According to ML-r²SCAN with HSE06 band edges, Y2Au on O-terminated diamond(111) (remark: this method failed a lab check) has an electron Schottky barrier of 4.34 eV.
At the ML-r2SCAN meta-GGA level, Ba3ZnTiWO9 [P63mc] shows an electronic dielectric constant of 4.42.
According to ML-r2SCAN meta-GGA, the neutral Vac_S defect in Ce3AlCrS7 [P63, No. 173] (at the S-rich extreme) has an E_form of 3.62 eV.
According to ML-r2SCAN meta-GGA, Fe5Si2 [Pmmn, No. 59] has a predicted bandgap of 0.00 eV.
According to ML-r2SCAN meta-GGA, glassy Hf22.9La18O31.3N27.7 (remark: a learned potential made the glass) has a zero-frequency dielectric constant of 25.0.
According to ML-HSE06 on a learned potential's paths, Vac_Cd migration in ordered CdTe0.75S0.25 [Cmme, No. 67] (ion charge: 2, path: the easiest) has a migration energy of 0.73 eV.
At the ML-DFT (PBEsol) level, a (1 3 0)-oriented HfGeSi surface [Cmcm, No. 63] shows a work function φ of 4.31 eV.
According to ML-r²SCAN with hybrid band edges, amorphous Sr0.5Ti0.5O1.29N0.14 on monolayer WS2 (remark: a learned potential made the glass; this method failed a lab check) has a conduction band offset (insulator relative to the semiconductor) of 2.72 eV.
At the ML-r²SCAN+U level, MnGa2WO8 [Cmmm, No. 65] shows a shear modulus G of 105 GPa.
According to ML-HSE06 hybrid DFT, Ca2Zn2CuAgCl2O4 [R-3m] has a predicted bandgap of 2.62 eV.
According to ML-r2SCAN meta-GGA, H and C on each other's sites in KFe4HC13O13 [Cc] (charge: 0) has a formation energy of a pair of neighbouring anti-site defects of 0.76 eV.
At the ML-r2SCAN meta-GGA level, Ba2Rh2Ge [C2/c, No. 15] shows an intraband plasma frequency of 2.31 eV.
According to ML-r²SCAN+rVV10, CaCo2O4 [Fd-3m, No. 227] has a bulk elastic modulus of 198 GPa.
According to ML-HSE06 + SOC, the junction between Si1−xGex (x = 0.875) and Si1−xSnx (x = 0.03125) grown on Ge(001) (remark: this method failed a lab check) has a ΔEv (first layer relative to the second layer) of 0.40 eV.
According to ML-r2SCAN meta-GGA, a BiTc gate on ZrO2 (remark: a learned potential made the glass; this method failed a lab check) has a WF_eff of 4.31 eV.
According to ML-r2SCAN meta-GGA, a NiSi/GaN(000-1) Schottky contact has an interfacial energy of 1.35 J/m2.